- tetragonal CaSbTe2F (space group P4/nmm, No. 129): ML-r2SCAN+rVV10 hole eff. mass 0.13 m_e
- C8H34Co4N4O18P6 (space group P-1): ML-r2SCAN+rVV10 hole eff. mass 30 m_e
- triclinic AgGa3N20O56 (space group P1, No. 1): ML-r2SCAN+rVV10 hole eff. mass 26 m_e
- cubic cesium cadmium vanadium bromide Cs2CdVBr6 (space group Fm-3m, No. 225): ML-r2SCAN+U+rVV10 hole eff. mass 4 m_e
- trigonal gallium bismuth arsenide Ga16BiAs15 (space group P3m1, No. 156): ML-HSE06 with spin-orbit coupling where it matters, averaged at 300 K, over all directions avg. m_h* at the HSE06 level 0.4 m_e
- LiPaF6 (space group R-3): ML-r2SCAN meta-GGA hole eff. mass 7 m_e
- tetragonal Ag7Li7Sr5Ba7Te15Se4 (space group I-4m2, No. 119): ML-r2SCAN+rVV10 hole eff. mass 0.6 m_e
- monoclinic thallium zinc chloride TlZn3Cl7 (space group C2/m, No. 12): ML-r2SCAN+rVV10 hole eff. mass 2.6 m_e
- ZnFe5Co3AsO9 (space group P-1): ML-r2SCAN+U hole eff. mass 8 m_e
- Rb3NbTe3S (space group R3m): ML-r2SCAN+rVV10 hole eff. mass 1.1 m_e
- triclinic beryllium indium telluride BeIn2Te4 (space group P1, No. 1): ML-r2SCAN+rVV10 hole eff. mass 0.5 m_e
- monoclinic HfAg2RbCsTe4 (space group P2, No. 3): ML-r2SCAN+rVV10 hole eff. mass 0.8 m_e